A fitted model's guesses for possibly hypothetical materials:

When amorphous Si0.61Li0.29P0.1O1.615 is calculated with ML-DFT-r2SCAN (remark: a learned potential made the glass), the low-frequency dielectric constant is 5.05.
When amorphous Hf0.59Zr0.26Si0.15O2 is calculated with ML-DFT-r2SCAN (remark: a learned potential made the glass), the low-frequency dielectric constant is 17.4.
We ran ML-DFT-r2SCAN on amorphous Bi0.58Pb0.42O1.29 (remark: a learned potential made the glass) and found that its low-frequency dielectric constant is 21.5.
We ran ML-DFT-r2SCAN on amorphous Ca0.54B0.42Al0.04O1.23 (remark: a learned potential made the glass) and found that its low-frequency dielectric constant is 9.8.
We ran ML-DFT-r2SCAN on amorphous Si48Ba33Ca19 oxynitride with 36% N (remark: a learned potential made the glass) and found that its low-frequency dielectric constant is 12.4.
We ran ML-DFT-r2SCAN on amorphous HfScSiOxNy (Hf:Sc:Si = 57:38:5, O:N = 55:45) (remark: a learned potential made the glass) and found that its low-frequency dielectric constant is 23.2.
We ran ML-DFT-r2SCAN on amorphous B12Cu19H10Si59 (mass density 2.392 g cm⁻³) (remark: a learned potential made the glass) and found that its low-frequency dielectric constant is 18.7.
We ran ML-DFT-r2SCAN on amorphous Sn0.82Si0.18O2 (remark: a learned potential made the glass) and found that its low-frequency dielectric constant is 12.7.
We ran ML-DFT-r2SCAN on amorphous Sn67In13As13Zn7 oxide (remark: a learned potential made the glass) and found that its low-frequency dielectric constant is 14.3.
We ran ML-DFT-r2SCAN on amorphous Al0.67Zr0.33O1.665 (remark: a learned potential made the glass) and found that its low-frequency dielectric constant is 13.5.
We ran ML-DFT-r2SCAN on amorphous As15Ge37Se48 (remark: a learned potential made the glass) and found that its low-frequency dielectric constant is 14.6.
We ran ML-DFT-r2SCAN on amorphous SiBOxNy (Si:B = 78:22, O:N = 50:50) (remark: a learned potential made the glass) and found that its low-frequency dielectric constant is 5.63.
When amorphous Hf72Nb19Ta9 oxide is calculated with ML-DFT-r2SCAN (remark: a learned potential made the glass), the low-frequency dielectric constant is 19.9.
We ran ML-DFT-r2SCAN on amorphous As6Pb38Se56 (remark: a learned potential made the glass) and found that its low-frequency dielectric constant is 26.0.
We ran ML-DFT-r2SCAN on amorphous Si0.66Li0.2Al0.14O1.63 (remark: a learned potential made the glass) and found that its low-frequency dielectric constant is 5.07.
We ran ML-DFT-r2SCAN on Si–Na–K–O glass (22.5 at.% Si, 11 at.% Na, 10.6 at.% K and 55.8 at.% O) (remark: a learned potential made the glass) and found that its low-frequency dielectric constant is 6.09.
We ran ML-DFT-r2SCAN on amorphous Ge8S71Te21 (remark: a learned potential made the glass) and found that its low-frequency dielectric constant is 9.8.
We ran ML-DFT-r2SCAN on amorphous Mg0.95Ta0.05O1.075 (remark: a learned potential made the glass) and found that its low-frequency dielectric constant is 10.9.
When amorphous Ge31S9Sb42Se18 is calculated with ML-DFT-r2SCAN (remark: a learned potential made the glass), the low-frequency dielectric constant is 30.3.
We ran ML-DFT-r2SCAN on amorphous SiBOxNy (Si:B = 79:21, O:N = 90:10) (remark: a learned potential made the glass) and found that its low-frequency dielectric constant is 3.98.
When amorphous Si0.61B0.31Hf0.08O1.845 is calculated with ML-DFT-r2SCAN (remark: a learned potential made the glass), the low-frequency dielectric constant is 4.28.
We ran ML-DFT-r2SCAN on amorphous Mg55La36Si9 oxide (remark: a learned potential made the glass) and found that its low-frequency dielectric constant is 16.5.
We ran ML-DFT-r2SCAN on amorphous Nb0.81Al0.19O2.31 (remark: a learned potential made the glass) and found that its low-frequency dielectric constant is 18.9.
We ran ML-DFT-r2SCAN on amorphous B42Si22K19Al17 oxide (remark: a learned potential made the glass) and found that its low-frequency dielectric constant is 5.11.